According to ML-RPBE, Th2Sc2PGeC (001) [C2/m] has a RPBE adsorption energy of N of -1.47 eV.

According to ML-DFT (r2SCAN), the (010) surface of CsTlHg2Se4 [I222] has an E_vac − E_VBM of 5.92 eV.